Estimated by a model fitted to DFT

We ran ML-predicted r²SCAN+rVV10 on cubic LaPt2(111) on trigonal SiO2(10-10) (remark: this method failed a lab check: work of separation) and found that its work per unit area to separate the interface into two free surfaces is 3.4 J/m².

We ran ML-predicted r²SCAN+rVV10 on monoclinic TiO(201) on cubic CsF(100) (remark: this method failed a lab check: work of separation) and found that its work per unit area to separate the interface into two free surfaces is 1.2 J/m².

When fcc Al(111) on bcc Na(111) is calculated with ML-predicted r²SCAN+rVV10, the work per unit area to separate the interface into two free surfaces is 0.8 J/m².

We ran ML-predicted r²SCAN+rVV10 on Pt(001)/TiSi(210) (remark: this method has passed no lab check, and failed one on pairs that react) and found that its reversible work per unit area to separate the interface into two free surfaces is 4.7 J/m².

When rock-salt KI(100) on InSe(0001) [P-6m2] is calculated with ML-predicted r²SCAN+rVV10, the work per unit area to separate the interface into two free surfaces is 0.2 J/m².

When orthorhombic Nb2C(100) on orthorhombic RuB2(100) is calculated with ML-predicted r²SCAN+rVV10, the work per unit area to separate the interface into two free surfaces is 3.7 J/m².

When cubic ScF3(110) on perovskite CaSnO3(100) is calculated with ML-predicted r²SCAN+rVV10, the work per unit area to separate the interface into two free surfaces is 2.5 J/m².

We ran ML-predicted r²SCAN+rVV10 on tetragonal Mo3B2(201) on tetragonal ThOTe(001) (remark: this method failed a lab check: work of separation) and found that its work per unit area to separate the interface into two free surfaces is 0.9 J/m².

When Rh(111)/Al-terminated Nb2AlC(0001) is calculated with ML-predicted r²SCAN+rVV10 (remark: this method has passed no lab check, and failed one on pairs that react), the reversible work per unit area to separate the interface into two free surfaces is 5.2 J/m².

We ran ML-predicted r²SCAN+rVV10 on rhombohedral Ni3S2(01-12) on orthorhombic CaZrO3(010) (remark: this method failed a lab check: work of separation) and found that its work per unit area to separate the interface into two free surfaces is 1.4 J/m².

When cubic TaN(100) on tetragonal Ba3TiS5(001) is calculated with ML-predicted r²SCAN+rVV10 (remark: this method failed a lab check: work of separation), the work per unit area to separate the interface into two free surfaces is 0.9 J/m².

When hexagonal WN(10-12) on rock-salt LiI(110) is calculated with ML-predicted r²SCAN+rVV10 (remark: this method failed a lab check: work of separation), the work per unit area to separate the interface into two free surfaces is 1.1 J/m².